Estimates for ideal, clean interfaces

Calculations on VNi3(112) (I4/mmm) on Pt(111) (Fm-3m) with estimated r²SCAN+rVV10 yield a separation work of 4.97 J/m². With estimated r²SCAN+rVV10, we obtain for LiC(112) (Immm) on As2Se3(010) (P21/c) a separation work of 0.3 J/m². With estimated r²SCAN+rVV10, we obtain for RuB2(001) (Pmmn) on ScAl3(100) (Pm-3m) a separation work of 4.14 J/m². With estimated r²SCAN+rVV10, we obtain for YIr2(111) (Fd-3m) on ZrO2(111) (Fm-3m) (remark: this method failed a lab check: work of separation) a separation work of 1.96 J/m². With estimated r²SCAN+rVV10, we obtain for Li2O(111) with a Cu(001) overlayer (remark: this method failed a lab check: a work of adhesion's change between two substrates) an ideal work of separation (W_sep) of 0.66 J/m². With estimated r²SCAN+rVV10, we obtain for HgPo(110) (Fm-3m) on BiAlO3(11-20) (R3c) (remark: this method failed a lab check: work of separation) a separation work of 0.73 J/m². Calculations on ZnSiO3(100) (C2/c) on CaAl4O7(100) (C2/c) with estimated r²SCAN+rVV10 yield a separation work of 1.65 J/m². Calculations on Sr(0001) (P63/mmc) on Ag2BaS2(0001) (P-3m1) with estimated r²SCAN+rVV10 (remark: this method failed a lab check: work of separation) yield a separation work of 1.26 J/m².